Estimated by a model fitted to DFT

| Formula | Space group | Case | Method | Remark | Result |
|---|---|---|---|---|---|
| bixbyite In2O3 | - | substitutional La on the In sublattice beside C at an O site | ML-HSE06 | - | binding energy (positive if they attract) (C_O(+6) + La_In(0) → C_O–La_In(+6)) 0.21 eV |
| 4H-SiC | - | Sb in place of one C atom paired with a Cl interstitial | estimated HSE06 | shallow levels aren't counted | +2/0 ionization level above the VBM 1.89 eV |
| silicon | - | Ag on Si's site next to interstitial Li | ML-predicted HSE06 | - | binding energy for Ag_Si(-1) + Li_i(+1) → Ag_Si–Li_i(0) 0.85 eV |
| HfO2 | Pca21 | Lu on Hf's site next to interstitial C | surrogate HSE06 | shallow levels aren't counted | transition level above valence band (0/-1) 3.34 eV |
| wurtzite GaN | - | B at a site normally held by Ga adjacent to the Cl interstitial | estimated HSE06 | shallow levels aren't counted | ε(0/-1) referenced to the valence band edge 2.85 eV |
| zinc-blende GaAs | - | Fe on the Ga site next to substitutional Se on the As sublattice | ML-estimated HSE06 | shallow levels aren't counted | (+1/0) level measured from the valence band maximum 0.06 eV |
| crystalline InGaZnO4, with Ga and Zn ordered in rows | - | one As atom in place of a host O atom paired with a single Ga vacancy at nearest-neighbour distance | ML-HSE06 | - | reaction energy gain for As_O(+4) + v_Ga(0) → As_O–v_Ga(+4) 7.12 eV |
| β-Ga2O3 | - | nearest-neighbor pair of Re at a Ga site and N replacing an O atom | ML-estimated HSE06 | - | pair binding energy at total charge +5 -1.17 eV |
| baddeleyite (ZrO2) | - | Ca on Zr's site next to interstitial C | surrogate HSE06 | - | fixed-charge binding energy for Ca_Zr(-2) + C_i(-1) → Ca_Zr–C_i(-3) -0.03 eV |
| ZnO | - | +2 state of interstitial He, wurtzite | ML-estimated r2SCAN | - | rate-limiting migration barrier 1.18 eV |
| h-BN | P63/mmc | 1NN complex of Lu substituting for B with a single Mo atom replacing B | ML-predicted HSE06 | shallow levels aren't counted | +1/0 thermodynamic level (from VBM) 3.24 eV |
| rhombohedral LaAlO3 | - | Be_i defect paired with one Cd atom in place of a host La atom at nearest-neighbour distance | ML-estimated HSE06 | shallow levels aren't counted | (+1/-1) level measured from the valence band maximum 4.86 eV |
| α-Al2O3 | - | P at an Al site next to substitutional Se on the O sublattice | estimated HSE06 | - | pair binding energy at total charge +2 0.84 eV |
| periclase (MgO) | - | substitutional Sc on the Mg site adjacent to interstitial C | ML-predicted HSE06 | shallow levels aren't counted | energy of the +3/+2 transition above the valence band top 1.84 eV |
| cubic BAs | F-43m | nearest-neighbor pair of a H interstitial and Hf at a B site | ML-estimated HSE06 | - | binding energy of the +2 complex 0.05 eV |
| zinc-blende SiGe | F-43m | Mn_i defect directly beside a single Sc atom replacing Si, an ordered alloy | ML-HSE06 | shallow levels aren't counted | ε(+1/0) above the valence band maximum 0.54 eV |